Output of a DFT surrogate for materials that may not exist (not first-principles results)

Q: What does ML-r2SCAN+rVV10 give for Tl2CdBr2F2 (space group I4/mmm)?
A: The estimated band gap is 2.92 eV.

Q: What does ML-DD-r2SCANH with spin-orbit coupling give for Mg3ScN3 (space group P6_3/mmc, no. 194)?
A: The estimated band gap is 2.94 eV.

Q: What does ML-r2SCAN give for SrMnAl4As2 (space group R-3m, no. 166)?
A: The bulk modulus B is 65 GPa.

Task: estimate the ML-r2SCAN with HSE06 band edges result for a titanium substitutional on yttrium (TiY) in LaY7O12 (space group C2/c, no. 15) (defect formation energy minimized over growth conditions) (remark: further charges may be stable).
Answer: defect formation energy E^f for a mid-gap Fermi level 0.09 eV